Output of a DFT surrogate (not calculations)

ML-DFT-r2SCAN predicts that BaSrMgSi2O7 (P21) (at 300 K) has an isochoric heat capacity Cv of 2.03 MJ/(m³ K). ML-DFT-r2SCAN predicts that diniobium pentoxide (C2/c) (calculated at 300 K) has an isochoric heat capacity Cv of 2.53 MJ/(m³ K). ML-DFT-r2SCAN predicts that GaMn<sub>2</sub>Ru<sub>3</sub>Se<sub>8</sub> (R-3m) (calculated at 300 K) has an isochoric heat capacity Cv of 1.90 MJ/(m³ K). ML-DFT-r2SCAN gives Li<sub>3</sub>NpPu<sub>2</sub>S<sub>6</sub> (C2/m) (calculated at 300 K) an isochoric heat capacity Cv of 1.81 MJ/(m³ K). ML-DFT-r2SCAN predicts that Sc2Hf2O7 (Fd-3m) (at 300 K) has an isochoric heat capacity Cv of 2.73 MJ/(m³ K). ML-r²SCAN+U+rVV10 predicts that CdF<sub>4</sub> (C2/c) (calculated at 300 K) has an isochoric heat capacity Cv of 2.46 MJ/(m³ K). ML-DFT-r2SCAN gives MgMoN2 (P63/mmc) (at 300 K) an isochoric heat capacity Cv of 2.94 MJ/(m³ K). ML-DFT-r2SCAN gives Al<sub>4</sub>Ca<sub>6</sub>O<sub>15</sub>Y<sub>2</sub> (P1) (calculated at 300 K) an isochoric heat capacity Cv of 2.42 MJ/(m³ K).